ML-DFT-r2SCAN gives Sr₃PdAu₃ (space group #12) a states at Fermi level with spin-orbit coupling of 0.382 per eV per atom.

ML-DFT-r2SCAN gives Sc₃NbC₄ (space group #65) a states at Fermi level with spin-orbit coupling of 0.300 per eV per atom.